Machine-learning estimates, not calculations

Formula; Space group; Case; Functional; Remark; Result
3C-carborundum; -; scandium-on-carbon substitution next to an oxygen-on-silicon substitution; estimated HSE06 hybrid DFT; -; E_b ((O(Si)–Sc(C))⁰ from O(Si)⁰ + Sc(C)⁰, positive if bound) 3.54 eV
monoclinic HfO2; P21/c; Mg on Hf's site next to Mn on Hf's site; estimated HSE06 hybrid DFT; shallow levels aren't counted; transition level ε(−3/−4) measured from the VBM 3.43 eV